crystal & space group & method & refractive index (RI) \\
\hline
triclinic AlGaCd$_3$S$_6$ & P$\bar{1}$, #2 & ML-HSE06 & 2.21 \\
orthorhombic AlBa$_3$Sb$_3$ & Cmce, #64 & ML-HSE06 & 3.00 \\